Machine-learning estimates, not calculations

Pm-3m SrTiO3(100) on Fm-3m CdF2(111)
functional: ML-r²SCAN+rVV10
ideal work of separation (W_sep): 0.8 J/m^2

Cr(110)–ThO2(111) interface
functional: ML-r²SCAN+rVV10
remark: this method failed a lab check: a work of adhesion's change between two substrates
separation work: 1.7 J/m^2

film of trigonal Ti2O(0001) on cubic AlAs(111)A
functional: ML-r²SCAN+rVV10
remark: this method failed a lab check: work of separation
ideal work of separation (W_sep): 2.9 J/m^2

Cr(110) on C-ended Ti3AlC(001) (antiperovskite structure)
functional: ML-r²SCAN+rVV10
remark: this method has passed no lab check, and failed one on pairs that react
separation work: 3.6 J/m^2

film of hexagonal Re(0001) on orthorhombic Co2Si(100)
functional: ML-r²SCAN+rVV10
ideal work of separation (W_sep): 5.1 J/m^2

film of cubic Co2FeGa(100) on cubic Rh2P(111)
functional: ML-r²SCAN+rVV10
ideal work of separation (W_sep): 3.5 J/m^2

film of hexagonal NbN(10-10) on cubic Nb3Pt(110)
functional: ML-r²SCAN+rVV10
ideal work of separation (W_sep): 4.2 J/m^2

film of orthorhombic Mo2C(101) on hexagonal TaB2(0001)
functional: ML-r²SCAN+rVV10
ideal work of separation (W_sep): 4.8 J/m^2